Surrogate-model predictions

formula; space group; case; method; remark; result
diamond-cubic Ge; -; single Ge vacancy in the first coordination shell of the Cl_Ge substitutional defect; ML-predicted HSE06; -; binding energy of the complex formed via Cl_Ge(+1) + v_Ge(-1) → Cl_Ge–v_Ge(0) 3.23 eV
β-Ga2O3; C2/m; nearest-neighbour configuration of Si on the Ga sublattice and a single Y atom replacing Ga; estimated HSE06; -; neutral-state association energy 0.1 eV
α-CaF2; -; vacancy on the F site beside Ta in place of one Ca atom; ML-estimated HSE06; shallow levels aren't counted; position of the -2/-3 level above the VBM 9.3 eV
zinc-blende AlAs; -; Re replacing an Al atom paired with Ti at an Al site; surrogate HSE06; -; equilibrium binding energy at mid-gap 0.24 eV
zircon (ZrSiO4); -; In on the Zr sublattice adjacent to Be occupying one Zr site; surrogate HSE06; shallow levels aren't counted; thermodynamic charge transition level (+1/0) from the valence band 0.49 eV
wurtzite GaN; -; 1NN complex of Mn on the Ga sublattice with Lu on the Ga sublattice; surrogate HSE06; -; binding energy (positive if they attract) (Lu_Ga(0) + Mn_Ga(-1) → Lu_Ga–Mn_Ga(-1)) 0.09 eV
ZrO2; P42/nmc; interstitial Au atoms carrying total charge +2, tetragonal; surrogate HSE06; -; migration barrier 1.91 eV
InP; -; interstitially diffusing Zr, q = +2, zinc-blende; surrogate r2SCAN; -; migration energy 1.49 eV
α-Al2O3; -; Cd interstitial in charge state +2; ML-estimated r2SCAN; -; long-range migration barrier 2.21 eV
hexagonal La2O3; -; Ag_int^+2; ML-estimated r2SCAN; -; long-range migration barrier 0.81 eV
Si; Fd-3m; Si-site F with an adjacent Si vacancy in the -1 charge state, diamond-cubic; surrogate HSE06; -; kinetic barrier to long-range diffusion 1.93 eV
tetragonal rutile SnO2; -; Hf substituting for Sn with C occupying one Sn site as its nearest neighbour; estimated HSE06; -; association energy for C_Sn(+1) + Hf_Sn(+1) → C_Sn–Hf_Sn(+2) 0.66 eV